Rough figures, taken from calculations and perturbed at random

germanium, nearest-neighbor pair of substitutional S on the Ge sublattice and As on the Ge site; approximate HSE06; complex binding energy with E_F at the conduction band's bottom: 0.85 eV
polar orthorhombic HfO2, interstitial O next to interstitial O; approximate HSE06; binding energy (positive if they attract) (O_i(0) + O_i(0) → O_i–O_i(0)): -0.03 eV